Estimated by a model fitted to DFT

1. Sc2O3 (Ia-3), Mn_int in charge state +3, bixbyite: ML-estimated HSE06 migration enthalpy 1.31 eV
2. rutile TiO2, Mo atom at an interstitial site in the +3 charge state: estimated r2SCAN energy barrier for diffusion (excluding formation) 1.82 eV